Estimated by a model fitted to DFT

compound	theory	remark	work of separation [J/m²]
P4/mmm MnAl(001) on R32 Ni3S2(10-11)	surrogate r²SCAN+rVV10	-	2.88
LaPd<sub>3</sub> (110)/GeSe (100)	surrogate r²SCAN+rVV10	this method failed a lab check: work of separation	1.7
Pm-3m LaZn(110) on Pnma BaCeO3(001)	surrogate r²SCAN+rVV10	this method failed a lab check: work of separation	1.74
YMg (110)/AlP (110)	surrogate r²SCAN+rVV10	this method failed a lab check: work of separation	2.25
R-3m Ti8C5(01-12) on P-4m2 AlInAs2(001) [zincblende (100)]	surrogate r²SCAN+rVV10	this method failed a lab check: work of separation	1.97
Li (110)/trigonal SiO<sub>2</sub> (10-11)	surrogate r²SCAN+rVV10	this method failed a lab check: work of separation	3.17
MoC (10-10)/RbLaO<sub>2</sub> (0001)	surrogate r²SCAN+rVV10	this method failed a lab check: work of separation	0.61
ScGe (010)/Ag<sub>2</sub>BaSnS<sub>4</sub> (100)	surrogate r²SCAN+rVV10	this method failed a lab check: work of separation	1.29
LaCuO<sub>3</sub> (01-12)/FeP<sub>2</sub> (101)	surrogate r²SCAN+rVV10	this method failed a lab check: work of separation	3.99
P63/mmc Zr(0001) on P-3m1 La2O2Se(0001)	surrogate r²SCAN+rVV10	this method failed a lab check: work of separation	1.73
MoP (10-10)/InGaSb<sub>2</sub> (001) [zincblende (100)]	surrogate r²SCAN+rVV10	this method failed a lab check: work of separation	1.09
Re (0001)/ScAl<sub>3</sub> (111)	surrogate r²SCAN+rVV10	-	3.99